Within ML-r2SCAN meta-GGA, the (10-11) surface of LiSc2AgO4 in R-3m is found to have a VBM depth below vacuum of 4.72 eV.